Task: estimate the ML-r²SCAN result for LaC2 on GaN(10-10).
Answer: interfacial energy σ 0.67 J m⁻²

Task: estimate the ML-r²SCAN result for GdSi on ZnTe(110).
Answer: interfacial energy σ -0.27 J m⁻²

Q: What does ML-r²SCAN give for Ir2P on GaSb(110)?
A: The interfacial energy σ is 0.66 J m⁻².

Q: What does ML-r²SCAN give for the H-terminated diamond(111)/LaIr$_{5}$ interface?
A: The interfacial energy σ is -0.02 J m⁻².

Q: What does ML-r²SCAN give for the Si(001)/RuAl interface, with interfacial S?
A: The interfacial energy σ is 0.17 J m⁻².

Q: What does ML-r²SCAN give for the InAs(110)/Er interface?
A: The interfacial energy σ is -3.46 J m⁻².

Task: estimate the ML-r²SCAN result for the Ge(001)/MoAl$_{5}$ interface.
Answer: interfacial energy σ 1.11 J m⁻²

Q: What does ML-r²SCAN give for the c-BN(110)/HfCo interface?
A: The interfacial energy σ is 3.20 J m⁻².

Task: estimate the ML-r²SCAN result for Sc3RuC4 on AlSb(110).
Answer: interfacial energy σ 0.22 J m⁻²

Task: estimate the ML-r²SCAN result for the AlN(10$\bar{1}$0)/LuSi interface.
Answer: interfacial energy σ 1.85 J m⁻²

Task: estimate the ML-r²SCAN result for the c-BN(001)/TaCr$_{2}$ interface.
Answer: interfacial energy σ 3.77 J m⁻²

Q: What does ML-r²SCAN give for the InGaAs$_{2}$(001)/PdSb interface?
A: The interfacial energy σ is 0.72 J m⁻².